| formula | space group | method | result |
|---|---|---|---|
| Sr$_{6}$TeSe$_{3}$S$_{2}$ | C2/m, monoclinic | ML-r2SCAN+rVV10 | predicted dE_g^dir/d ln V 2.33 eV |
| KAcFe4Ni2 | Amm2 | ML-r2SCAN | saturation magnetic polarisation J$_{s}$ 0.623 T |